Rough figures, taken from calculations and perturbed at random

crystal; case; functional; result
rutile SnO2; interstitial vanadium diffusion, q = +3, unpaired electrons: 2; approximate DFT-r2SCAN; migration energy barrier along the [0 0 1] direction 0.26 eV
Ga2O3; interstitial Ar in charge state 0, β-phase; approximate r2SCAN; migration energy (along [0 1 0]) 0.3 eV
monoclinic HfO2; C_O-V_O pair in the 0 charge state; approximate r2SCAN; migration barrier (along [0 1 0]) 2.43 eV